# Values estimated by a neural network for real and hypothetical materials (not calculations)

| crystal | theory | remark | estimated Tauc gap [eV] |
|---|---|---|---|
| melt-quenched amorphous Zr-Al-Si-O (cation ratio Zr:Al:Si = 70:22:8) | ML-r²SCAN with HSE06's shift | a learned potential made the glass; this method failed a lab check | 5.26 |
| amorphous Ge53Al24Zr23 oxide | ML-r²SCAN with HSE06's shift | a learned potential made the glass; this method failed a lab check | 5.03 |
| melt-quenched amorphous Si30Al11.1O23.6N35.4 | ML-r²SCAN with HSE06's shift | a learned potential made the glass; this method failed a lab check | 5.01 |
| melt-quenched amorphous Ta/Si-doped La2O3 (4 cation % Ta and 3 cation % Si) | ML-r²SCAN with HSE06's shift | a learned potential made the glass; this method failed a lab check | 4.93 |
| melt-quenched amorphous Ba-Hf-Si-O (cation ratio Ba:Hf:Si = 53:36:11) | ML-r²SCAN with HSE06's shift | a learned potential made the glass; this method failed a lab check | 5.15 |
| melt-quenched amorphous (Al0.74La0.26)2O3 | ML-r²SCAN with HSE06's shift | a learned potential made the glass; this method failed a lab check | 6.10 |
| melt-quenched amorphous Al39.8Hf2.1O46.5N11.6 | ML-r²SCAN with HSE06's shift | a learned potential made the glass; this method failed a lab check | 4.87 |
| melt-quenched amorphous Hf15Si9.1Zr7.7Nb3.1O52N13 | ML-r²SCAN with HSE06's shift | a learned potential made the glass; this method failed a lab check | 3.74 |
| melt-quenched amorphous silicon-tellurium-selenium (12 at.% Si, 68 at.% Te and 20 at.% Se) | ML-r²SCAN with HSE06's shift | a learned potential made the glass; this method failed a lab check | 0.72 |
| amorphous La59Hf25Ti16 oxide | ML-r²SCAN with HSE06's shift | a learned potential made the glass; this method failed a lab check | 4.70 |
| melt-quenched amorphous antimony-tellurium (23 at.% Sb and 77 at.% Te) | ML-r²SCAN with HSE06's shift | a learned potential made the glass; this method failed a lab check | 0.51 |
| melt-quenched amorphous bismuth-selenium-sulfur (16 at.% Bi, 61 at.% Se and 23 at.% S) | ML-r²SCAN with HSE06's shift | a learned potential made the glass; this method failed a lab check | 1.38 |
| melt-quenched amorphous Hf28.5Zr3.6Si3.6O50.9N13.5 | ML-r²SCAN with HSE06's shift | a learned potential made the glass; this method failed a lab check | 3.96 |
| melt-quenched amorphous Ta-doped SiO2 (13 cation % Ta) | ML-r²SCAN with HSE06's shift | a learned potential made the glass; this method failed a lab check | 5.81 |
| amorphous Ga92Al8 oxide | ML-r²SCAN with HSE06's shift | a learned potential made the glass; this method failed a lab check | 3.40 |
| amorphous zirconium-gallium-germanium (72 at.% Zr, 16 at.% Ga and 12 at.% Ge) | ML-r²SCAN with HSE06's shift | a learned potential made the glass; this method failed a lab check | 2.67 |
| melt-quenched amorphous arsenic-tellurium-selenium-sulfur (13 at.% As, 10 at.% Te, 30 at.% Se and 47 at.% S) | ML-r²SCAN with HSE06's shift | a learned potential made the glass; this method failed a lab check | 1.44 |
| melt-quenched amorphous germanium-arsenic-selenium (16 at.% Ge, 44 at.% As and 40 at.% Se) | ML-r²SCAN with HSE06's shift | a learned potential made the glass; this method failed a lab check | 1.25 |
| melt-quenched amorphous barium-antimony-tellurium (23 at.% Ba, 44 at.% Sb and 33 at.% Te) | ML-r²SCAN with HSE06's shift | a learned potential made the glass; this method failed a lab check | 0.95 |
| amorphous Al55La23Mg22 oxynitride with 44% N | ML-r²SCAN with HSE06's shift | a learned potential made the glass; this method failed a lab check | 3.85 |
| amorphous Si71Al29 oxynitride with 62% N | ML-r²SCAN with HSE06's shift | a learned potential made the glass; this method failed a lab check | 4.97 |
| melt-quenched amorphous La21.5Hf11.3Sc6.3O54.2N6.7 | ML-r²SCAN with HSE06's shift | a learned potential made the glass; this method failed a lab check | 3.92 |
| melt-quenched amorphous Hf28.3La11O35.8N24.9 | ML-r²SCAN with HSE06's shift | a learned potential made the glass; this method failed a lab check | 3.35 |
| melt-quenched amorphous (Hf0.65Zr0.22Si0.13)O2 | ML-r²SCAN with HSE06's shift | a learned potential made the glass; this method failed a lab check | 5.41 |